Calculated results with some random noise added

m-ZrO2, Si-on-Zr substitution as a nearest neighbour of an extra O atom between lattice sites; approximate HSE06; binding energy when E_F lies at mid-gap: 0.62 eV
monoclinic HfO2 (P21/c), substitutional N on the O sublattice next to a vacancy on the O site; approximate HSE06; binding energy (positive if they attract) (N_O(+2) + v_O(+2) → N_O–v_O(+4)): -0.28 eV
cubic diamond (C), substitutional germanium on the carbon sublattice paired with an oxygen atom occupying a carbon site; approximate HSE06; +2/+1 level below the conduction band minimum: 5.14 eV
sapphire (Al2O3), C on the O site next to a Ga_Al substitution; approximate HSE06; association energy for C_O(+3) + Ga_Al(0) → C_O–Ga_Al(+3): 0 eV
alpha-quartz SiO2 (P3221), complex of Zr occupying one Si site and Sn substituting for Si at nearest-neighbour separation; approximate HSE06; binding energy (positive if they attract) (Fermi level at mid-gap): -0.25 eV
wurtzite GaN (P63mc), complex of Mg at a Ga site and Si at a Ga site; approximate HSE06; binding energy (positive if they attract) (Fermi level at mid-gap): 0.81 eV
3C-SiC (F-43m), P occupying one Si site and the B-on-C substitution side by side; approximate HSE06; +1/0 level relative to the VBM: -0.4 eV
Hf0.5Zr0.5O2 in hafnia's polar orthorhombic form, with Hf and Zr in alternate (001) planes, nearest-neighbour pair of C at a site normally held by O and Si at a site normally held by Hf; approximate HSE06; energy released by the reaction C_O(+1) + Si_Hf(0) → C_O–Si_Hf(+1): 2.44 eV
diamond cubic Si, substitutional Sn on the Si sublattice paired with an extra, interstitial Fe atom; approximate HSE06; Fermi-level-dependent binding energy at the conduction band's bottom: -0.08 eV
GaAs (F-43m), interstitial Li diffusion, zinc-blende, charge +1; approximate r2SCAN; energy barrier for diffusion (excluding formation) (in all three dimensions): 0.08 eV